Surrogate-model predictions

When YGe(010) grown on TaN(101̄0) (P6̄m2) is calculated with estimated r²SCAN+rVV10, the work of separation is 2.19 J/m².

We ran estimated r²SCAN+rVV10 on CdTe(110) grown on AgCd₂GaS₄(100) and found that its work of separation is 0.41 J/m².

When hexagonal Co(0001) grown on Ni₂B(101) is calculated with estimated r²SCAN+rVV10, the work of separation is 4.19 J/m².

We ran estimated r²SCAN+rVV10 on ZnSnAs₂(110) grown on Mg₂Sn(110) and found that its work of separation is 1.09 J/m².

We ran estimated r²SCAN+rVV10 on Ta₂GaC(0001) grown on ZrH₂(112) and found that its work of separation is 2.89 J/m².

We ran estimated r²SCAN+rVV10 on P-3m1 Ta2C(10-10) on P41212 TeO2(100) (remark: this method failed a lab check: work of separation) and found that its work of separation is 4.42 J/m².

We ran estimated r²SCAN+rVV10 on Cd(0001) on top of ZrO₂(110) (polar orthorhombic hafnia type) (remark: this method failed a lab check: a work of adhesion's change between two substrates) and found that its work of separation is 0.71 J/m².

When AgMg(110) on top of zircon-structured YPO₄(100) is calculated with estimated r²SCAN+rVV10 (remark: this method failed a lab check: a work of adhesion's change between two substrates), the work of separation is 0.71 J/m².

When TaAs(001) grown on HfH₂(112) is calculated with estimated r²SCAN+rVV10, the work of separation is 3.03 J/m².

When Fm-3m Tl2PtCl6(110) on Pnma Sr3SiO(001) is calculated with estimated r²SCAN+rVV10, the work of separation is 1.62 J/m².

When rhombohedral LaAlO₃(112̄0) grown on Ta₂O₅(100) is calculated with estimated r²SCAN+rVV10, the work of separation is 1.32 J/m².

When Ir₂P(100) grown on HfTe₃(001) is calculated with estimated r²SCAN+rVV10, the work of separation is 2.11 J/m².

We ran estimated r²SCAN+rVV10 on NiSi(111) grown on Pb(111) and found that its work of separation is 2.07 J/m².

We ran estimated r²SCAN+rVV10 on Pd(100) grown on CdCN₂(011̄2) (remark: this method failed a lab check: work of separation) and found that its work of separation is 1.28 J/m².

We ran estimated r²SCAN+rVV10 on PrCd(111) grown on LaRh₂(111) and found that its work of separation is 3.19 J/m².

When Bi(0001) on top of rock salt-structured TaC(110) is calculated with estimated r²SCAN+rVV10 (remark: this method has passed no lab check, and failed one on pairs that react), the work of separation is 1.51 J/m².

When Nb₂AlC(0001) grown on Nb₂GaC(0001) is calculated with estimated r²SCAN+rVV10, the work of separation is 5.78 J/m².

When Ni₃Si(111) grown on Ni₃Ge(100) is calculated with estimated r²SCAN+rVV10, the work of separation is 4.79 J/m².

We ran estimated r²SCAN+rVV10 on TiPtGe(100) grown on CaNb₂O₄(100) and found that its work of separation is 1.72 J/m².

When I-42m Cu2ZnGeS4(110) on Fm-3m RbCl(110) is calculated with estimated r²SCAN+rVV10, the work of separation is 0.38 J/m².

We ran estimated r²SCAN+rVV10 on Cu₃Au(111) on top of BN(0001) (layered boron nitride type) (remark: this method failed its lab check) and found that its work of separation is 0.47 J/m².

We ran estimated r²SCAN+rVV10 on P63/mmc Mg(10-10) on I4/mmm ZrH2(101) and found that its work of separation is 1.56 J/m².

When P6/mmm YbSi2(11-20) on P-3m1 TiSe2(0001) is calculated with estimated r²SCAN+rVV10, the work of separation is 0.82 J/m².

When Si₂N₂O(100) grown on trigonal GeO₂(101̄0) is calculated with estimated r²SCAN+rVV10, the work of separation is 4.51 J/m².

When ScRh₃(100) grown on Ca₄Al₆O₁₃(100) is calculated with estimated r²SCAN+rVV10 (remark: this method failed a lab check: work of separation), the work of separation is 1.54 J/m².

We ran estimated r²SCAN+rVV10 on P63/mmc Zr(0001) on P63/mmc Os(10-11) and found that its work of separation is 5.8 J/m².

When Pm-3m ScPt(111) on C2/m Pt3Si(110) is calculated with estimated r²SCAN+rVV10, the work of separation is 3.74 J/m².

We ran estimated r²SCAN+rVV10 on BaTiF₆(101̄0) grown on RbBr(110) and found that its work of separation is 0.36 J/m².

We ran estimated r²SCAN+rVV10 on α-W(100) grown on ScGe(010) and found that its work of separation is 3.28 J/m².

When CaCN₂(011̄2) grown on Ba₂OTe(001) is calculated with estimated r²SCAN+rVV10, the work of separation is 0.37 J/m².

We ran estimated r²SCAN+rVV10 on Ta₂N(101̄0) grown on KLuS₂(101̄4) (remark: this method failed a lab check: work of separation) and found that its work of separation is 1.23 J/m².

We ran estimated r²SCAN+rVV10 on P4mm BaTiO3(110) on Fm-3m CrN(100) and found that its work of separation is 1.37 J/m².